Estimates for ideal, clean interfaces

## BaAgP(0001) (P63/mmc) on top of AlP(111)A (F-43m)
ML-estimated r2SCAN+rVV10 results
work of separation: 0.6 J/m²

## Os(0001) on top of Ni2B(101)
ML-estimated r2SCAN+rVV10 results
remark: this method has passed no lab check, and failed one on pairs that react
work of separation: 5.16 J/m²

## PdTe(0001) (P63/mmc) on top of LaPb3(111) (Pm-3m)
ML-estimated r2SCAN+rVV10 results
work of separation: 1.91 J/m²

## MgAg(110) (Pm-3m) on top of Ti5Se4(100) (I4/m)
ML-estimated r2SCAN+rVV10 results
work of separation: 0.89 J/m²

## PdGe(111) (Pnma) on top of Nd(0001) (P63/mmc)
ML-estimated r2SCAN+rVV10 results
work of separation: 2.91 J/m²

## R-3m RbTmO2(10-14) on Pbcm TlF(001)
ML-estimated r2SCAN+rVV10 results
work of separation: 0.59 J/m²

## R-3c InF3(01-12) on P63/mmc ScAl3C3(0001)
ML-estimated r2SCAN+rVV10 results
work of separation: 2.37 J/m²

## Nb3Pt(100) (Pm-3n) on top of TiSe(10-10) (P63/mmc)
ML-estimated r2SCAN+rVV10 results
work of separation: 2.8 J/m²

## InSb(110) (F-43m) on top of Sb2Se3(100) (Pnma)
ML-estimated r2SCAN+rVV10 results
work of separation: 0.25 J/m²

## Sr(111) on top of VB(111)
ML-estimated r2SCAN+rVV10 results
remark: this method has passed no lab check, and failed one on pairs that react
work of separation: 2.06 J/m²

## Ni3Ge(110) (Pm-3m) on top of HfO2(100) (Pca21)
ML-estimated r2SCAN+rVV10 results
remark: this method failed a lab check: work of separation
work of separation: 1.91 J/m²

## BaAg5(11-21) (P6/mmm) on top of Nb3Ge(100) (Pm-3n)
ML-estimated r2SCAN+rVV10 results
work of separation: 2.32 J/m²